Estimated by a model fitted to DFT

P6/mmm SrPd₅ (101̄0)/F4̄3m LiZnN (100) junction
functional: ML-r2SCAN+rVV10
remark: this method failed a lab check: work of separation
work of separation: 2.33 J/m²

Pnma SrRuO₃ (010)/F4̄3m GaAs (110) junction
functional: ML-r2SCAN+rVV10
remark: this method failed a lab check: work of separation
work of separation: 1.1 J/m²

interface between Nb (110) and O-terminated PtCoO₂ (011̄1) (delafossite structure)
functional: ML-r2SCAN+rVV10
remark: this method has passed no lab check, and failed one on pairs that react
work of separation: 4.27 J/m²

Imm2 Cu₂GeTe₃ (010)/Fd3̄m ZnAl₂O₄ (100) junction
functional: ML-r2SCAN+rVV10
remark: this method failed a lab check: work of separation
work of separation: 1.09 J/m²

Pm-3m VTc(111) on Pna21 MgSiN2(010)
functional: ML-r2SCAN+rVV10
remark: this method failed a lab check: work of separation
work of separation: 3 J/m²

Im-3m Li(100) on Pm-3m PrHg(100)
functional: ML-r2SCAN+rVV10
work of separation: 1.46 J/m²

P63/mmc Hf(10-11) on P63mc ZnS(10-10)
functional: ML-r2SCAN+rVV10
remark: this method failed a lab check: work of separation
work of separation: 2.02 J/m²

P3̄m1 Mg₃Nb₆O₁₁ (0001)/Fm3̄m HfO₂ (111) junction
functional: ML-r2SCAN+rVV10
work of separation: 1.39 J/m²

Pm3̄m TbHg (111)/I4/mmm In (101) junction
functional: ML-r2SCAN+rVV10
work of separation: 2 J/m²

Im-3m Na(110) on Pm-3m ScPd3(110)
functional: ML-r2SCAN+rVV10
work of separation: 1.83 J/m²

P6₃/mmc Ta₂GaC (0001)/Pmmn Cu₃Ge (001) junction
functional: ML-r2SCAN+rVV10
work of separation: 4.08 J/m²

R-3c GaF3(01-12) on R-3m NaLuS2(10-14)
functional: ML-r2SCAN+rVV10
work of separation: 0.56 J/m²

P4/mmm FePt(001) on R32 Ni3Se2(10-11)
functional: ML-r2SCAN+rVV10
work of separation: 2.74 J/m²

Fd3̄m LuIr₂ (110)/Fm3̄m MgO (100) junction
functional: ML-r2SCAN+rVV10
remark: this method failed a lab check: work of separation
work of separation: 1.32 J/m²

I4/m CsAgO (110)/Fm3̄m HfO₂ (111) junction
functional: ML-r2SCAN+rVV10
work of separation: 0.42 J/m²

Pm3̄m BaSnO₃ (110)/Pnma LaScO₃ (001) junction
functional: ML-r2SCAN+rVV10
work of separation: 3.21 J/m²